Surrogate-model predictions

Pbcn AlTaO4(010) on F-43m AlP(110) by surrogate r2SCAN+rVV10 -> work of separation 0.66 J/m²
RbLuO2(10-14)/CaI2(0001) by surrogate r2SCAN+rVV10 -> work of separation 0.25 J/m²
MnIr(112)/CuGaS2(110) by surrogate r2SCAN+rVV10 (remark: this method failed a lab check: work of separation) -> work of separation 2.22 J/m²
FeRh(110)/BiI3(01-12) by surrogate r2SCAN+rVV10 (remark: this method failed a lab check: work of separation) -> work of separation 1.2 J/m²
Mo3Ge(100)/CrB4(101) by surrogate r2SCAN+rVV10 -> work of separation 3.81 J/m²
Pb(111) on CeO2(111) (fluorite structure) by surrogate r2SCAN+rVV10 (remark: this method failed a lab check: a work of adhesion's change between two substrates) -> work of separation 0.69 J/m²
ThGe(100)/MgPd(110) by surrogate r2SCAN+rVV10 -> work of separation 2.03 J/m²
P-4m2 HgCdTe2(112) [zincblende (110)] on I4/mmm Ca4As2O(001) by surrogate r2SCAN+rVV10 -> work of separation 0.46 J/m²
P63/mmc Ho(0001) on Cmcm FeAl6(001) by surrogate r2SCAN+rVV10 -> work of separation 3.12 J/m²
VIr3(111)/YbHg(110) by surrogate r2SCAN+rVV10 -> work of separation 3.04 J/m²
Cu6Sn5(001)/ZrS(001) by surrogate r2SCAN+rVV10 -> work of separation 0.75 J/m²
interface between Cr(110) and Si-terminated Mo5Si3(110) (W5Si3 structure) by surrogate r2SCAN+rVV10 (remark: this method has passed no lab check, and failed one on pairs that react) -> work of separation 3.86 J/m²
SiGe(110)/CuInS2(103) by surrogate r2SCAN+rVV10 -> work of separation 1.72 J/m²
Ag(100)/InGaO3(11-20) by surrogate r2SCAN+rVV10 (remark: this method failed a lab check: work of separation) -> work of separation 1.26 J/m²
ScSi(001)/Fe2B(001) by surrogate r2SCAN+rVV10 -> work of separation 3.25 J/m²
hexagonal MoTe2(0001)/Sr2PdO3(101) by surrogate r2SCAN+rVV10 -> work of separation 0.53 J/m²